Working with Ni0.91Au0.09 [Fm-3m]? Remember its ML-estimated elastic constant C11 is 211 GPa.

The ML-estimated band gap of AlSb0.01As0.99 is of order 2.2 eV.

Does anyone have the ML-estimated band gap of Zn0.06Ba0.94Se (Fm-3m) handy?
It's 3.24 electron volts.

Slide 4: NiCuGd at a glance
ML-estimated Debye temperature θ_D: 216 K